Learned estimates of DFT results for possibly hypothetical materials

Within ML-r²SCAN+U+rVV10, K3Ti2Br9 (Cmc21) (remark: without LO-TO splitting) is found to have a highest phonon wavenumber at q = 0 (without LO–TO splitting) of 283 cm^-1.

Within ML-r2SCAN meta-GGA, Bi2Cu2O2SeCa (C2/c) (remark: without LO-TO splitting) is found to have a highest phonon wavenumber at q = 0 (without LO–TO splitting) of 505 cm^-1.

CrNi8Ge4B (P-4m2) was studied in ML-r2SCAN meta-GGA (remark: without LO-TO splitting), where its highest phonon wavenumber at q = 0 (without LO–TO splitting) equals 523 cm^-1.

Within ML-r²SCAN+U, V3CrAs3Rh2N12O6 (P42nm) (remark: without LO-TO splitting) is found to have a highest phonon wavenumber at q = 0 (without LO–TO splitting) of 1366 cm^-1.

ZnN (P-6m2) was studied in ML-r2SCAN meta-GGA (remark: without LO-TO splitting), where its highest phonon wavenumber at q = 0 (without LO–TO splitting) equals 1196 cm^-1.

Within ML-r²SCAN+rVV10, BaInAlSe4 (P-43n) (remark: without LO-TO splitting) is found to have a highest phonon wavenumber at q = 0 (without LO–TO splitting) of 383 cm^-1.

Ca3Al2Si3O12 (Ia-3d) was studied in ML-r²SCAN+U (remark: without LO-TO splitting), where its highest phonon wavenumber at q = 0 (without LO–TO splitting) equals 987 cm^-1.

Within ML-r²SCAN+rVV10, Fr16CsRb7Sb8 (P4332) (remark: without LO-TO splitting) is found to have a highest phonon wavenumber at q = 0 (without LO–TO splitting) of 126 cm^-1.